Machine-learning estimates, not calculations

ML-predicted HSE06 run on wurtzite aluminum nitride [No. 186], iron atom occupying an aluminum lattice site paired with a hydrogen interstitial (remark: shallow levels aren't counted) finished: (-/2-) thermodynamic transition level above the valence band edge = 4.19 eV
ML-predicted HSE06 run on zinc-blende Si0.5Ge0.5 [No. 216], aluminum atom occupying a silicon lattice site paired with a selenium atom occupying a silicon lattice site, an ordered alloy (remark: shallow levels aren't counted) finished: (+/0) thermodynamic transition level above the valence band edge = 0.72 eV
ML-HSE06 run on monoclinic HfO2 [P21/c], S on O's site next to interstitial Na (remark: shallow levels aren't counted) finished: (+/0) thermodynamic transition level above the valence band edge = 5.3 eV
estimated HSE06 run on zinc-blende ZnSe, lithium atom occupying a zinc lattice site paired with a tungsten atom occupying a zinc lattice site (remark: shallow levels aren't counted) finished: (+/0) thermodynamic transition level above the valence band edge = 1.48 eV
estimated HSE06 run on diamond cubic silicon [No. 227], vacancy paired with a sodium interstitial (remark: shallow levels aren't counted) finished: (-/2-) thermodynamic transition level above the valence band edge = 1 eV
ML-estimated HSE06 run on monoclinic gallium oxide, chlorine atom occupying an oxygen lattice site paired with a lithium atom occupying a gallium lattice site (remark: shallow levels aren't counted) finished: acceptor ionization energy (0/-) = 1.33 eV
surrogate HSE06 run on cubic diamond (carbon), substitutional tin paired with substitutional vanadium (remark: shallow levels aren't counted) finished: acceptor ionization energy (0/-) = 3.68 eV
ML-estimated HSE06 run on bixbyite In2O3 [Ia-3], Na on In's site next to Sn on In's site (remark: shallow levels aren't counted) finished: (+/0) thermodynamic transition level above the valence band edge = 0.5 eV
estimated HSE06 run on θ-alumina [No. 12], arsenic atom occupying an oxygen lattice site paired with an aluminum-site vacancy (remark: shallow levels aren't counted) finished: acceptor ionization energy (0/-) = 3.03 eV
ML-estimated HSE06 run on cubic gallium arsenide, yttrium atom occupying a gallium lattice site paired with a chromium interstitial (remark: shallow levels aren't counted) finished: (2+/+) thermodynamic transition level above the valence band edge = 0.16 eV
estimated HSE06 run on monoclinic zirconia, phosphorus atom occupying a zirconium lattice site paired with a fluorine interstitial (remark: shallow levels aren't counted) finished: (2+/+) thermodynamic transition level above the valence band edge = 0.39 eV
surrogate HSE06 run on wurtzite gallium nitride [No. 186], tungsten atom occupying a gallium lattice site paired with a nitrogen self-interstitial (remark: shallow levels aren't counted) finished: (2+/+) thermodynamic transition level above the valence band edge = 1.56 eV
ML-predicted HSE06 run on sinoite (disilicon dinitride oxide), tellurium atom occupying a nitrogen lattice site paired with a zirconium atom occupying a silicon lattice site (remark: shallow levels aren't counted) finished: (+/0) thermodynamic transition level above the valence band edge = 4.47 eV
ML-estimated HSE06 run on zinc-blende gallium phosphide [No. 216], fluorine atom occupying a phosphorus lattice site paired with a chlorine interstitial (remark: shallow levels aren't counted) finished: (+/-) thermodynamic transition level above the valence band edge = 1.57 eV
ML-HSE06 run on β-silicon nitride, hafnium atom occupying a silicon lattice site paired with a zirconium atom occupying a silicon lattice site (remark: shallow levels aren't counted) finished: acceptor ionization energy (0/-) = 4.07 eV
surrogate HSE06 run on zinc-blende silicon carbide, boron atom occupying a carbon lattice site paired with an oxygen interstitial (remark: shallow levels aren't counted) finished: (2+/+) thermodynamic transition level above the valence band edge = 0.2 eV
ML-HSE06 run on HfZrO4 [Pc], Cd on Hf's site next to Si on Hf's site, an ordered alloy (remark: shallow levels aren't counted) finished: (2+/+) thermodynamic transition level above the valence band edge = 0.33 eV
surrogate HSE06 run on hafnon (hafnium silicate), lanthanum atom occupying a hafnium lattice site paired with a magnesium atom occupying a silicon lattice site (remark: shallow levels aren't counted) finished: (2+/+) thermodynamic transition level above the valence band edge = 0.07 eV
ML-estimated HSE06 run on calcium fluoride [No. 225], hafnium atom occupying a calcium lattice site paired with a fluorine-site vacancy (remark: shallow levels aren't counted) finished: (+/0) thermodynamic transition level above the valence band edge = 8.16 eV
ML-HSE06 run on alpha-quartz SiO2 [P3221], Al on Si's site next to N on O's site (remark: shallow levels aren't counted) finished: (+/0) thermodynamic transition level above the valence band edge = 1.7 eV
ML-HSE06 run on CuAu-I ordered InGaAs2 [P-4m2], Cl on As's site next to Si on Ga's site, an ordered alloy (remark: shallow levels aren't counted) finished: (3+/+) thermodynamic transition level above the valence band edge = 0.08 eV
surrogate HSE06 run on zinc-blende aluminum arsenide, nitrogen atom occupying an arsenic lattice site paired with a hydrogen interstitial (remark: shallow levels aren't counted) finished: (+/-) thermodynamic transition level above the valence band edge = 1.15 eV
estimated HSE06 run on tetragonal rutile tin dioxide, manganese atom occupying a tin lattice site paired with a chlorine interstitial (remark: shallow levels aren't counted) finished: (2+/+) thermodynamic transition level above the valence band edge = 0.7 eV
ML-estimated HSE06 run on wurtzite zinc oxide [No. 186], gallium atom occupying a zinc lattice site paired with a carbon interstitial (remark: shallow levels aren't counted) finished: (2+/+) thermodynamic transition level above the valence band edge = 1.14 eV